C (space group R-3m), dilute fluorine on a lattice site (FC) by ML-r2SCAN+rVV10 -> heat of solution ΔH_sol from the pure element 4.14 eV
Pt (space group Fm-3m), dilute Nb solute by ML-r²SCAN -> heat of solution ΔH_sol from the pure element -3.55 eV